Ce1 Ni5 Pt2 Sn2 (space group Cmcm)
functional: ML-DFT (r2SCAN)
maximum spin moment within an atomic sphere: 0.63 μB

Mo1 O8 P2 Sr1 (space group P-1)
functional: ML-r²SCAN+U
maximum spin moment within an atomic sphere: 1.15 μB

Ti2 V1 Zn2 (space group C2/m)
functional: ML-DFT (r2SCAN)
maximum spin moment within an atomic sphere: 1.30 μB

Ba1 Ir1 O9 Sn2 Sr1 (space group Cmmm)
functional: ML-DFT (r2SCAN)
maximum spin moment within an atomic sphere: 1.06 μB

Mg1 Mn4 S8 Zn1 (space group C2/m)
functional: ML-DFT (r2SCAN)
maximum spin moment within an atomic sphere: 3.95 μB

Ag1 O3 Ru2 (space group P4/mmm)
functional: ML-DFT (r2SCAN)
maximum spin moment within an atomic sphere: 0.48 μB

Cr2 Cu1 O7 (space group P2/c)
functional: ML-r²SCAN+U
maximum spin moment within an atomic sphere: 0.71 μB

Co1 Pt1 Y4 (space group C2/c)
functional: ML-DFT (r2SCAN)
maximum spin moment within an atomic sphere: 1.07 μB